Estimates for ideal, clean interfaces

ML-estimated r2SCAN+rVV10 predicts that Mn5Si3-type Y5Si3(10-10) on a L10 NbIr(101) substrate has a work of separation of 3.42 J/m².